Values estimated by a neural network for possibly hypothetical materials (not calculations)

[ML-r²SCAN with HSE06 band edges] Ag₂GeO₃ (space group P2₁2₁2₁), Sb_Ge (remark: further charges may be stable): (1+/0) donor level above the valence band = 1.13 eV
[ML-hybrid DFT (HSE06)] Bi₄V₂O₁₁ (space group P1̄), Te_Bi (remark: further charges may be stable): (1+/0) donor level above the valence band = 2.51 eV
[ML-DD-RSH-CAM] Sr₄Zr₃O₁₀ (space group I4/mmm), V_O (remark: further charges may be stable): (1+/0) donor level above the valence band = 5.36 eV
[ML-hybrid DFT (HSE06)] Ba₃Ca₃Zr₂O₁₀ (space group P1), Dy_Ba (remark: further charges may be stable; 4f levels left out): (1+/0) donor level above the valence band = 4.69 eV